ML estimates for possibly hypothetical materials:

Si0.375Ge0.5625Sn0.0625/Ge0.125Si0.875 interface on Si(001) by ML-HSE06 + SOC => estimated bandgap of Si0.875Ge0.125 1.03 eV
In0.1875Al0.0625Ga0.75N/ZnO interface on ZnO(10−10) by ML-HSE06 + SOC => estimated bandgap of ZnO 2.58 eV
GaN0.625P0.375/In0.4375Al0.1875Ga0.375As on GaSb(001) by ML-HSE06 + SOC => estimated bandgap of In0.4375Al0.1875Ga0.375As 0.501 eV
GaAs/Ga0.0625In0.9375P interface on Al0.9375Ga0.0625As(001) by ML-HSE06 + SOC => estimated bandgap of In0.9375Ga0.0625P 1.44 eV
GaSb0.875P0.125/InP0.625As0.375 interface on In0.75Al0.25As(001) by ML-HSE06 + SOC => estimated bandgap of InAs0.375P0.625 0.90 eV
GaAs0.8125P0.1875/In0.3125Ga0.6875P on GaAs(001) by ML-HSE06 + SOC => estimated bandgap of In0.3125Ga0.6875P 1.96 eV
Ge0.21875Si0.78125/ZnTe0.5625S0.4375 interface on InP(110) by ML-HSE06 + SOC => estimated bandgap of ZnS0.4375Te0.5625 1.77 eV
Si0.625Ge0.25Sn0.125/Si0.9375Sn0.0625 on Si0.5Ge0.5(001) by ML-HSE06 + SOC => estimated bandgap of Si0.9375Sn0.0625 0.85 eV
In0.875Ga0.125As/In0.25Al0.75As on In0.3125Al0.6875P(001) by ML-HSE06 + SOC => estimated bandgap of In0.25Al0.75As 1.68 eV
MgS/Ga0.5625In0.4375P interface on ZnSe(001) by ML-HSE06 + SOC => estimated bandgap of In0.4375Ga0.5625P 1.97 eV
GaSb0.5As0.5/GaSb0.25As0.75 interface on InAs(001) by ML-HSE06 + SOC => estimated bandgap of GaAs0.75Sb0.25 0.279 eV
In0.5625Al0.1875Ga0.25As/GaSb0.25As0.75 interface on GaAs(001) by ML-HSE06 + SOC => estimated bandgap of GaAs0.75Sb0.25 0.94 eV
In0.375Al0.625As0.375P0.625/AlP on GaAs(001) by ML-HSE06 + SOC => estimated bandgap of AlP 1.88 eV
Al0.5Ga0.5As0.5625Sb0.4375/Al0.25In0.75P interface on GaAs(001) by ML-HSE06 + SOC => estimated bandgap of In0.75Al0.25P 2.01 eV
Al0.1875Ga0.8125As0.625P0.375/Zn0.8125Cd0.1875S0.5625Se0.4375 interface on GaAs(110) by ML-HSE06 + SOC => estimated bandgap of Zn0.8125Cd0.1875S0.5625Se0.4375 2.40 eV
Ge/In0.375Ga0.625As0.25P0.75 on GaAs(110) by ML-HSE06 + SOC => estimated bandgap of In0.375Ga0.625As0.25P0.75 1.69 eV
In0.9375Al0.0625As0.5625P0.4375/In0.5625Ga0.4375As on Hg0.5Mg0.5Se(001) by ML-HSE06 + SOC => estimated bandgap of In0.5625Ga0.4375As 0.408 eV
GaP0.125As0.875/AlAs interface on Zn0.375Cd0.625Se(001) by ML-HSE06 + SOC => estimated bandgap of AlAs 1.64 eV
Ga0.5Al0.5Sb/Al0.5In0.5As interface on AlAs0.25Sb0.75(001) by ML-HSE06 + SOC => estimated bandgap of In0.5Al0.5As 1.12 eV
ZnO/Al0.125Ga0.875N on GaN(10−10) by ML-HSE06 + SOC => estimated bandgap of Al0.125Ga0.875N 3.20 eV
Ge0.21875Si0.78125/Si interface on In0.3125Ga0.6875P(001) by ML-HSE06 + SOC => estimated bandgap of Si 0.90 eV
GaAs/Ga0.8125Al0.1875As interface on GaP(001) by ML-HSE06 + SOC => estimated bandgap of Al0.1875Ga0.8125As 1.54 eV
GaP0.1875As0.8125/AlAs0.1875P0.5625Sb0.25 interface on In0.5625Ga0.4375P(110) by ML-HSE06 + SOC => estimated bandgap of AlAs0.1875P0.5625Sb0.25 1.56 eV
Al0.1875Ga0.8125As0.0625Sb0.9375/InAs interface on InAs(110) by ML-HSE06 + SOC => estimated bandgap of InAs 0.290 eV
Ga0.9375Al0.0625N/Ga0.875In0.125N interface on ZnO(0001) by ML-HSE06 + SOC => estimated bandgap of In0.125Ga0.875N 2.69 eV
Al0.1875Ga0.8125As0.25Sb0.75/In0.0625Ga0.9375P0.0625Sb0.9375 on InAs0.5P0.5(001) by ML-HSE06 + SOC => estimated bandgap of In0.0625Ga0.9375P0.0625Sb0.9375 0.588 eV
CdTe/GaAs0.5Sb0.5 on In0.25Al0.75Sb(001) by ML-HSE06 + SOC => estimated bandgap of GaAs0.5Sb0.5 0.199 eV
Al0.1875In0.8125Sb/InSb interface on InAs0.4375Sb0.5625(001) by ML-HSE06 + SOC => estimated bandgap of InSb 0.117 eV
MgSe0.0625S0.9375/Al0.9375In0.0625P interface on GaAs(110) by ML-HSE06 + SOC => estimated bandgap of In0.0625Al0.9375P 2.11 eV
In0.6875Al0.3125As0.5625P0.4375/MgTe0.125Se0.875 interface on AlAs(110) by ML-HSE06 + SOC => estimated bandgap of MgSe0.875Te0.125 2.56 eV
InAs/In0.5Al0.5As0.625Sb0.375 on InP(001) by ML-HSE06 + SOC => estimated bandgap of In0.5Al0.5As0.625Sb0.375 1.06 eV
Al0.25Ga0.75As0.4375Sb0.5625/In0.1875Al0.8125As0.4375Sb0.5625 interface on AlSb(001) by ML-HSE06 + SOC => estimated bandgap of In0.1875Al0.8125As0.4375Sb0.5625 1.33 eV